Surrogate-model predictions

formula & theory & remark & result \\
\hline
Pt$_{3}$Si(11$\bar{1}$) [C2/m]/GaSe(0001) [P6$_{3}$/mmc] interface & surrogate r2SCAN+rVV10 & this method failed a lab check: work of separation & interface separation energy 0.8 J m⁻² \\
TaSb$_{2}$(001) [C2/m]/SrSb$_{2}$O$_{6}$(11$\bar{2}$0) [P$\bar{3}$1m] interface & surrogate r2SCAN+rVV10 & this method failed a lab check: work of separation & interface separation energy 3.5 J m⁻² \\
I41md NbAs(001) on P63/mmc Co(10-11) & surrogate r2SCAN+rVV10 & - & interface separation energy 4.7 J m⁻² \\
TiSe(10$\bar{1}$0) [P6$_{3}$/mmc]/Li$_{2}$S(111) [Fm$\bar{3}$m] interface & surrogate r2SCAN+rVV10 & this method failed a lab check: work of separation & interface separation energy 0.3 J m⁻² \\
BaO(100) [Fm$\bar{3}$m]/K$_{2}$Te(110) [Fm$\bar{3}$m] interface & surrogate r2SCAN+rVV10 & - & interface separation energy 0.3 J m⁻² \\
LiCoO2(0001) [R-3m] on a RbLaSe2(11-20) [R-3m] substrate & surrogate r2SCAN+rVV10 & - & interface separation energy 1 J m⁻² \\
Al(110) [Fm$\bar{3}$m]/VB(010) [Cmcm] interface & surrogate r2SCAN+rVV10 & - & interface separation energy 4 J m⁻² \\
CuMnAs(001) [P4/nmm]/GeSe(001) [Pnma] interface & surrogate r2SCAN+rVV10 & this method failed a lab check: work of separation & interface separation energy 1.6 J m⁻² \\
P6/mmm AlB2(0001) on Fm-3m TaN(100) & surrogate r2SCAN+rVV10 & - & interface separation energy 3.4 J m⁻² \\
YMg(110) [Pm$\bar{3}$m]/TbHg(111) [Pm$\bar{3}$m] interface & surrogate r2SCAN+rVV10 & - & interface separation energy 2.1 J m⁻² \\
MgTe(10$\bar{1}$0) [P6$_{3}$mc]/MgBr$_{2}$(0001) [P$\bar{3}$m1] interface & surrogate r2SCAN+rVV10 & - & interface separation energy 0.1 J m⁻² \\
PbF$_{2}$(111) [Fm$\bar{3}$m]/ScNbO$_{4}$(010) [P2/c] interface & surrogate r2SCAN+rVV10 & - & interface separation energy 0.9 J m⁻² \\
Ni$_{3}$Si(100) [Pm$\bar{3}$m]/Ca(111) [Fm$\bar{3}$m] interface & surrogate r2SCAN+rVV10 & - & interface separation energy 2.9 J m⁻² \\
P6222 NbSi2(0001) on P63/mmc Ho(10-11) & surrogate r2SCAN+rVV10 & - & interface separation energy 3.1 J m⁻² \\
CuNbO$_{3}$(021) [C2/m]/Li$_{2}$Te(111) [Fm$\bar{3}$m] interface & surrogate r2SCAN+rVV10 & - & interface separation energy 0.8 J m⁻² \\
Pm-3m HoTl(110) on P-3m1 Ni2In3(10-10) & surrogate r2SCAN+rVV10 & - & interface separation energy 2.3 J m⁻² \\
Rh(111) [Fm$\bar{3}$m]/Ir$_{2}$P(110) [Fm$\bar{3}$m] interface & surrogate r2SCAN+rVV10 & - & interface separation energy 4.3 J m⁻² \\
P42/mnm IrO2(100) on Fm-3m HoTe(100) & surrogate r2SCAN+rVV10 & - & interface separation energy 3 J m⁻² \\
Pb(111)/orthorhombic perovskite-structured NaTaO$_{3}$(001) stack & surrogate r2SCAN+rVV10 & this method failed a lab check: a work of adhesion's change between two substrates & work of interfacial separation per unit area 0.4 J m⁻² \\
Lu(0001) [P6$_{3}$/mmc]/YPt$_{2}$(110) [Fd$\bar{3}$m] interface & surrogate r2SCAN+rVV10 & - & interface separation energy 4 J m⁻² \\
PtIn$_{2}$(111) [Fm$\bar{3}$m]/Ir(110) [Fm$\bar{3}$m] interface & surrogate r2SCAN+rVV10 & - & interface separation energy 3.5 J m⁻² \\
Ba(110)/rock salt-structured ZrC(110) stack & surrogate r2SCAN+rVV10 & this method has passed no lab check, and failed one on pairs that react & work of interfacial separation per unit area 2 J m⁻² \\
Mo(110)/Fe2P-structured Pd$_{2}$Si(0001) stack & surrogate r2SCAN+rVV10 & this method has passed no lab check, and failed one on pairs that react & work of interfacial separation per unit area 3.9 J m⁻² \\
R32 Ni3S2(01-12) on Pnma ScAlO3(100) & surrogate r2SCAN+rVV10 & this method failed a lab check: work of separation & interface separation energy 1 J m⁻² \\